Calculated results with some random noise added

Formula  Symmetry  System  Theory  Remark  Result
monoclinic HfO2  -  Sc_Hf–Sn_Hf complex  approximate HSE06  the host may rearrange around Sc_Hf(+1)  E_bind for Fermi level at the host's own trapped hole's level (> 0 is attractive) -0.17 eV
O4 Si1 Zr1  I4_1/amd  La_Zr–N_O complex  approximate HSE06  -  E_bind for Fermi level in the middle of the gap (> 0 is attractive) -0.76 eV
MgO  Fm-3m  B on Mg's site next to a vacancy of O  approximate HSE06  B_Mg–v_O can rearrange into a lower defect  E_bind for Fermi level in the middle of the gap (> 0 is attractive) 0.57 eV
wurtzite AlN  P63mc  Ge on Al's site next to Zr on Al's site  approximate HSE06  -  trap level Et − Ev (-/0) 5.08 eV
alpha-quartz SiO2  -  B_Si–H_i complex  approximate HSE06  -  E_bind for neutral defects (> 0 is attractive) 6.09 eV
theta-Al2O3  C2/m  Hf_Al–H_i complex  approximate HSE06  -  trap level Et − Ev (0/2+) 3.43 eV
diamond cubic Si  -  B_Si–Mn_i complex  approximate HSE06  at or just beyond a band edge in HSE06  trap level Et − Ev (-/0) 1.05 eV
cubic InP  F-43m  Sn_In–Sn_In complex  approximate HSE06  -  E_bind for neutral defects (> 0 is attractive) -0.75 eV